# Learned estimates of DFT results for materials that may not exist

| Compound | Symmetry | System | Method | Remark | Result |
|---|---|---|---|---|---|
| LaPt<sub>5</sub>/N-terminated diamond(110) metal-semiconductor junction | - | - | ML-r2SCAN with HSE06 band edges | this method failed a lab check | Schottky barrier Φ<sub>n</sub> 2.66 eV |
| amorphous Cr53Na24Hf19Y4 oxynitride with 46% N | - | - | ML-r2SCAN+rVV10 | a learned potential made the glass | energy of formation -1.91 eV/atom |
| Al<sub>38</sub>VN<sub>39</sub> | Cm, monoclinic | - | ML-r2SCANh | - | static k value 8.4 |
| AgAlMgSiTe<sub>4</sub> | I-4, tetragonal | Si vacancy | ML-HSE06 hybrid DFT | further charges may be stable | charge-state transition level (-/0) referenced to the VBM 0.57 eV |
| TiTa<sub>4</sub>Nb<sub>3</sub> | Pmmm, orthorhombic | - | ML-r2SCAN meta-GGA | - | free-carrier plasma frequency 6.03 eV |
| MnNi4Au | F-43m | - | ML-r2SCAN meta-GGA | - | estimated E<sub>gap</sub> 0.00 eV |
| MgMnGeTe<sub>3</sub> | Pmn2<sub>1</sub>, orthorhombic | - | ML-HSE06 hybrid DFT | - | estimated E<sub>gap</sub> 1.60 eV |
| melt-quenched amorphous Ga<sub>31</sub>Ge<sub>33</sub>Te<sub>14</sub>S<sub>22</sub> | - | - | ML-r2SCAN+rVV10 | a learned potential made the glass | modulus of elasticity in tension 58 GPa |
| SrNb/a-SiO<sub>2</sub> stack | - | - | ML-r2SCAN meta-GGA | a learned potential made the glass; this method failed a lab check | Φ<sub>m</sub>,eff 2.88 eV |
| TaCoAg<sub>2</sub>(310) surface | Pmmn, orthorhombic | - | ML-r2SCAN meta-GGA | - | work function 4.49 eV |
| a-SiO<sub>2</sub>/a-HfO<sub>2</sub> interface with P–W oxide interlayer (cation ratio 50:50) | - | - | ML-r2SCAN meta-GGA | a learned potential made the glass; this method failed a lab check; the HfO2 is largely crystalline | threshold voltage shift -0.353 V |
| amorphous Se90Y10 oxide | - | - | ML-HSE06 hybrid DFT | a learned potential made the glass | estimated band gap (tail states included) 4.31 eV |